# Approximate values from a learned model for materials that may not exist

compound; space group; theory; remark; result
Cu3Au(111) on BeO(11−20); -; ML-r²SCAN+rVV10; this method failed a lab check; ideal work of separation 0.61 J/m2
potassium zirconium fluoride K2ZrF6; P6_3mc; ML-r2SCAN meta-GGA; without LO-TO splitting; highest optical phonon frequency at Γ 579 1/cm
B3 AlSb(110)/monoclinic ZrO2(110) heterostructure; -; ML-r²SCAN+rVV10 with HSE06 band edges; -; valence band step from ZrO2 to AlSb 3.71 eV
Ba3MnAl3Cd2P3; R-3m; ML-r²SCAN+rVV10; -; heat of formation -0.73 eV per atom
Ba8Mg3Sc8MnO24; P4/mmm; ML-HSE06 hybrid DFT; -; ion-clamped dielectric constant 3.95
β-AlxIn1−xGaO3 (x = 0.5)/β-(AlxGa1−x)2O3 (x = 0.375) heterojunction, strained to β-Ga2O3 (−201); -; an ML model of a dielectric-dependent hybrid + spin-orbit coupling; this method failed a lab check; valence band step from β-Al0.75Ga1.25O3 to β-Al0.5In0.5GaO3 0.51 eV
Li5SbSe; I4_1md; ML-r2SCAN meta-GGA; -; directionally averaged lattice thermal conductivity κ_l at 300 K for a monoisotopic composition (Peierls–Boltzmann equation, r2SCAN) 1.96 W/(m·K)
CaLaZrBO6; C2; ML-HSE06 hybrid DFT; -; predicted band gap 5.59 eV